Compound  Symmetry  Functional  Distance to the next valence band [eV]
Pb<sub>2</sub>NbO<sub>2</sub>(SO<sub>3</sub>)<sub>2</sub>Cl  P4/nmm, no. 129  ML-r2SCAN  0.01
Fr<sub>2</sub>KI<sub>3</sub>  P-3m1, no. 164  ML-r2SCAN+rVV10  0.00
KSr<sub>2</sub>TlCNCl<sub>7</sub>  P-1, no. 2  ML-r2SCAN+rVV10  0.12
Cs6SF4  Cmcm  ML-r2SCAN+rVV10  0.00
LiAg<sub>3</sub>Ir<sub>4</sub>O<sub>8</sub>  P2/c, no. 13  ML-r2SCAN  0.08
Si<sub>11</sub>H<sub>9</sub>ClN<sub>2</sub>  P-1, no. 2  ML-r2SCAN+rVV10  0.03
NdAg2BiS4  P2/m  ML-r2SCAN  0.57
RbAlOS  Pmc2<sub>1</sub>, no. 26  ML-r2SCAN  0.04
CsFeAlH6  P-3m1  ML-r2SCAN+rVV10  0.01
RbLiGeSe2  C2/m  ML-r2SCAN+rVV10  0.31
Y2ScInS6  R3  ML-r2SCAN  0.03
LaY<sub>10</sub>In<sub>7</sub>Te<sub>27</sub>  P-3, no. 147  ML-r2SCAN+rVV10  0.00
Tl<sub>3</sub>ScBi<sub>2</sub>S<sub>6</sub>  C2/m, no. 12  ML-r2SCAN+rVV10  0.69
Li<sub>4</sub>Ra<sub>2</sub>MgSi<sub>2</sub>N<sub>6</sub>  C2/m, no. 12  ML-r2SCAN  0.18
Tl<sub>2</sub>InTaSe<sub>4</sub>  I-42m, no. 121  ML-r2SCAN+rVV10  0.89
KNd<sub>2</sub>CuS<sub>4</sub>  Cmcm, no. 63  ML-r2SCAN  0.00